Machine-learning estimates, not calculations

- ferroelectric orthorhombic HfO₂, hafnium-site potassium neighboring hafnium-site beryllium: estimated HSE06 hybrid DFT Eb for (Be(Hf)-K(Hf))²⁻ formed from Be(Hf)⁻ + K(Hf)⁻ (energy cost of separating the pair) 1.95 eV